Rough figures, taken from calculations and perturbed at random

We ran approximate HSE06 hybrid DFT on the complex formed by vanadium at an interstitial site and gold at a substitutional site in Si (elemental silicon) and found that its E_b ((Au_Si-vanadium_i)⁺² formed from Au_Si⁰ + vanadium_i⁺², positive means attraction) is 0.89 eV.
We ran approximate HSE06 on Fe on Ga's site next to Sn on Ga's site in wurtzite GaN and found that its complex binding energy, Fe_Ga(0) + Sn_Ga(+1) → Fe_Ga–Sn_Ga(+1) is 0.64 eV.
When N on the O sublattice next to Hf substituting for Si in α-quartz SiO2 is calculated with approximate HSE06, the ε(+1/0) above the valence band maximum is 2.18 eV.
We ran approximate HSE06 on the N-on-O substitution immediately neighbouring Mg substituting for Al in rhombohedral LaAlO3 and found that its energy of the +4/+3 transition above the valence band top is 0.24 eV.
When a complex of a Cl_Te substitution and Cl at a Te site in ZnTe (space group F-43m) is calculated with approximate HSE06 (remark: the host may rearrange around Cl_Te–Cl_Te(0)), the ε(+2/0) above the valence band maximum is 1.41 eV.
We ran approximate r2SCAN on He in interstitial configuration carrying total charge 0 in ZnSe (zinc-blende) and found that its rate-limiting migration barrier (in all three dimensions) is 0.95 eV.
We ran approximate HSE06 on N on the O sublattice immediately neighbouring the N-on-O substitution in Si2N2O (space group Cmc21) and found that its position of the 0/-2 level above the VBM is 2.95 eV.
When the +2 state of interstitial Zr in BN (hexagonal, unpaired electrons: 2) is calculated with approximate r2SCAN, the migration barrier (within the (0 0 1) plane) is 1.11 eV.
We ran approximate HSE06 on Mg on Zn's site next to a vacancy of Zn in wurtzite ZnO (space group P63mc) and found that its stabilization energy of the pair in Mg_Zn(0) + v_Zn(-1) → Mg_Zn–v_Zn(-1) is 0.09 eV.
When Mg in place of one Hf atom paired with Ta replacing a Hf atom in ferroelectric orthorhombic HfO2 is calculated with approximate HSE06 (remark: some electrons of Mg_Hf–Ta_Hf(-5) may be the host's own; Mg_Hf–Ta_Hf(-5) may not be converged; some electrons of Mg_Hf–Ta_Hf(-6) may be the host's own; Mg_Hf–Ta_Hf(-6) may not be converged), the ε(-5/-6) referenced to the valence band edge is 5.92 eV.
We ran approximate HSE06 on F at an interstitial site with the F_i defect as its nearest neighbour in zinc-blende SiGe (an ordered alloy) (remark: F_i–F_i(0) can rearrange into a lower defect; F_i can rearrange into a lower defect) and found that its neutral-state association energy is 2.11 eV.
When Ga on Zr's site next to Si on Zr's site in monoclinic ZrO2 (space group P21/c) is calculated with approximate HSE06 (remark: the host may rearrange around Ga_Zr–Si_Zr(+1)), the position of the +1/0 level above the VBM is 0.16 eV.
We ran approximate HSE06 on the N_O-V_In complex in bixbyite In2O3 and found that its position of the +4/+2 level above the VBM is 0.79 eV.
When molybdenum migration by the vacancy mechanism in Ag (space group Fm-3m) (fcc, on Ag's site, paired with a vacancy of Ag) is calculated with approximate r2SCAN, the diffusion barrier (in all three dimensions) is 0.24 eV.
We ran approximate r2SCAN on Ge on interstitial sites carrying total charge 0 in Al2O3 (θ-phase) and found that its diffusion barrier (along [0 1 0]) is 0.17 eV.
When Al on Zn's site next to interstitial H in cubic ZnS is calculated with approximate HSE06, the transition level above valence band (+2/0) is 1.15 eV.